Predictions of a model fitted to DFT (not simulated directly)

ML-HSE06, on the structure from r²SCAN, of the electrons alone, at long wavelengths run on Cu3O4 (space group I41/amd) finished: birefringence = 1.02
ML-r²SCAN+rVV10 run on BaBrCl (space group Pnma), (101) surface finished: estimated gap at face = 4.5 eV
ML-r2SCAN run on CaFe2Zn5 (space group Immm) finished: colour CIELAB (L*) = 83
ML-HSE06 run on Ra3SrSn2O6 (space group P-3m1) finished: estimated least direct gap with spin-orbit coupling = 3.0 eV
ML-r2SCAN run on Re2GaGe2Si (space group P4mm) finished: interband ε2 (0.75 eV) = 6
ML-r2SCAN run on Rb2YMnH6 (space group Fm-3m) finished: volume = 14 Å³ per atom
ML-r²SCAN with spin–orbit coupling run on TlBeInI4 (space group P21/m) finished: valence spin splitting coefficient α = 0.000 eV Å
ML-HSE06 with spin–orbit coupling run on In0.625Ga0.375P/In0.9375Ga0.0625As0.9375Sb0.0625 heterojunction on AlSb(001) finished: estimated first layer's gap = 0.51 eV
ML-r²SCAN+rVV10 shifted to the HSE06 gap run on Cs7K4RbAg4O8 (space group C2/m) finished: estimated onset above band gap = 0.23 eV
ML-r²SCAN+rVV10 run on P42/nmc HgI2(001) on Pm-3m SrTiO3(110), fit 4 finished: shortest distance across = 3.1 Å
ML-r²SCAN shifted to the HSE06 gap run on Ca2PbZrO6 (space group R-3) finished: refractive index at 589 nm (along c) = 2.1
ML-r2SCAN run on Na3LiAl3Ge3O12(OH) (space group R3c) finished: volume = 14 Å³ per atom
ML-r2SCAN run on BaPdIrAl2 (space group Pmn21) finished: interband ε2 (1.5 eV) = 20
ML-r2SCAN run on YBSe3 (space group P21/c), temp. 300 K finished: median speed (heat carriers) = 2.0 km/s
ML-r2SCAN run on Mn2FeRh4Sb (space group Pmmn) finished: least unscreened plasma energy over polarisations = 3.1 eV
ML-r2SCAN run on SrSm2ZrO7 (space group P2/c) (remark: 4f moments left out) finished: magnetic moment = 0.00 μB per atom
ML-revTPSS run on Ta2Cu6B (space group Fm-3m) finished: size of the spin polarisation at Fermi level = 6 %
ML-r²SCAN+rVV10 run on TiN(001)/orthorhombic perovskite-structured LaScO3(100) (remark: this method failed a lab check) finished: contact angle = 107 degrees
ML-r²SCAN+rVV10 shifted to the HSE06 gap run on K3Eu2MgI6Br3 (space group Cmcm) finished: birefringence at long wavelengths = 0.025
ML-r²SCAN+U run on Ag2CuF6 (space group P-1) finished: log moment slope with log volume = 0.0
ML-r²SCAN+rVV10 run on SrCa2AgN (space group P4/mmm) finished: elastic constant (C33) = 99 GPa
ML-HSE06 with spin–orbit coupling run on In0.3125Ga0.6875As0.75Sb0.25/In0.6875Al0.3125As heterojunction on InAs(001) finished: estimated first layer's gap = 0.23 eV
ML-r²SCAN+rVV10 run on YMnB (space group P4/nmm) finished: Debye temperature = 424 K
ML-r²SCAN with spin–orbit coupling run on AlRhF6 (space group C2) finished: valence spin splitting = 7.2 meV
ML-r2SCAN run on La2Ir4AlP3 (space group Cmcm) finished: permittivity at 633 nm (ε2) = 15
ML-r2SCAN run on VIr11 (space group Immm) finished: interband ε2 (1.5 eV) = 53
ML-r2SCAN run on BaRhIrGe2 (space group I-4m2) finished: universal anisotropy index = 1.2
ML-r²SCAN+rVV10 run on SrGeF4 (space group P4/nmm), (001) surface plane, from the bulk band edges finished: electron affinity = 2.0 eV
ML-r2SCAN run on Ca3MgSi2O8 (space group P21/c) finished: volume = 12 Å³ per atom
ML-r2SCAN run on SbO(PO4) (space group C2/c), at 300 K finished: heat capacity weighted anharmonic linewidth percent of frequency = 1.7
ML-r²SCAN+rVV10 run on Ba4Cu2O7 (space group P21/c) finished: electron mass (along c) = 5 m_e
ML-r2SCAN run on LiLa2OsO6 (space group P21/c) finished: largest atomic moment = 1.3 μB